Ni$_{2}$Nb$_{2}$LiS$_{3}$ in Cm
functional: ML-r2SCAN meta-GGA
E$_{f}$: -0.95 eV per atom

CaBO$_{2}$(0001) surface in R$\bar{3}$m
functional: ML-r2SCAN meta-GGA
E$_{surf}$: 0.51 J/m2

SnNa$_{2}$GeP$_{2}$ in Pm
functional: ML-r²SCAN+rVV10
elastic shear modulus: 23.1 GPa

Ba3La2Hf2Ta2O15 in P-3m1
functional: ML-r2SCAN meta-GGA
electron effective mass m*: 1.28 m₀

Hf–Zr–Al–Si–O glass (25.9 at.% Hf, 4 at.% Zr, 2 at.% Al, 1.7 at.% Si and 66.3 at.% O)
functional: ML-r²SCAN+rVV10
remark: a learned potential made the glass
ρ: 8.40 g/cm³

CaZr2Cl10 in C2/c
functional: ML-r2SCAN meta-GGA
bulk modulus B$_{0}$: 10.7 GPa

NiZnV$_{4}$O$_{12}$(001) surface in P2$_{1}$/c, from the bulk band edges
functional: ML-HSE06 hybrid DFT
ionization potential: 8.73 eV

In6WO12 in R-3, Cr on In's site, in the growth that favours it most
functional: ML-r²SCAN with HSE06 band edges
remark: further charges may be stable
E$_{form}$ (E$_{F}$ at midgap): 0.13 eV

ZrBe$_{4}$N$_{4}$ in P2/c
functional: ML-r2SCAN meta-GGA
m$_{h}$*: 0.98 m₀

WSrO$_{4}$ in I4$_{1}$/a
functional: ML-r2SCAN meta-GGA
m$_{h}$*: 4.0 m₀

GeSbTeSe glass (atomic ratio Ge:Sb:Te:Se = 3:14:61:22)
functional: ML-HSE06 hybrid DFT
remark: a learned potential made the glass
predicted band gap excluding tail states: 1.24 eV

silicon(001) contacted by Ni$_{3}$Sb
functional: ML-r2SCAN meta-GGA
interfacial energy: -0.21 J/m2

Ir$_{2}$TlCa$_{11}$Sr$_{2}$ in P$\bar{3}$
functional: ML-r2SCAN meta-GGA
bare plasma frequency ω$_{pl}$: 2.04 eV

Al$_{2}$Cd$_{15}$Ac$_{2}$(21$\bar{3}$1) surface in R$\bar{3}$m
functional: ML-r²SCAN+rVV10
E$_{surf}$: 0.96 J/m2

RbCsXeF$_{8}$ in Imm2
functional: ML-r2SCAN meta-GGA
remark: without LO-TO splitting
ω$_{max}$(Γ): 547 1/cm

NiMgSi in I4/mmm
functional: ML-r2SCAN meta-GGA
E$_{f}$: -0.34 eV per atom

scandium(0001)/MoSSe monolayer (S side down) junction
functional: ML-r²SCAN+rVV10 with HSE06 band edges
remark: this method failed a lab check
Φ$_{Bn}$: 0.64 eV

Mo$_{4}$Bi$_{2}$O$_{3}$N$_{3}$(01$\bar{1}$4) surface in P$\bar{3}$m1
functional: ML-r²SCAN+rVV10
E$_{surf}$: 1.47 J/m2

K$_{0.5}$Na$_{0.5}$Ta$_{0.5}$Nb$_{0.5}$O$_{3}$/Ba$_{0.5}$Pb$_{0.5}$Zr$_{0.75}$Ge$_{0.25}$O$_{3}$ heterojunction, strained to SrTiO$_{3}$ (001)
functional: an ML model of a dielectric-dependent hybrid + SOC
remark: this method failed a lab check
valence band offset ΔE$_{v}$ (positive if lower in Ba$_{0.5}$Pb$_{0.5}$Zr$_{0.75}$Ge$_{0.25}$O$_{3}$): -0.88 eV

crystalline W$_{3}$MoC$_{4}$ on hafnium oxide
functional: ML-r2SCAN meta-GGA
remark: a learned potential made the glass; this method failed a lab check
effective metal work function: 4.24 eV

Al$_{2}$SrTe$_{4}$(010) surface in Fddd
functional: ML-r²SCAN+rVV10
E$_{surf}$: 0.42 J/m2

amorphous B76Zn24 oxide
functional: ML-r²SCAN+rVV10
remark: a learned potential made the glass
ρ: 2.77 g/cm³

GaYBa$_{2}$O$_{5}$ in P$\bar{1}$
functional: ML-r²SCAN+U
predicted electronic band gap: 4.06 eV

F-43m GaP(100) on Cmc21 Bi2GeO5(100)
functional: ML-r²SCAN+rVV10 with HSE06 band edges
valence band offset ΔE$_{v}$ (positive if lower in Bi$_{2}$GeO$_{5}$): 2.19 eV